ML-r²SCAN+rVV10 predicts that Li6In6Bi7Sb2As5 in Pm has an energy of formation of -0.31 eV per atom. ML-r²SCAN with HSE06's shift gives a-TaZrOx (Ta:Zr = 83:17) (remark: a learned potential made the glass; this method failed a lab check) a predicted Tauc gap of 4.69 eV.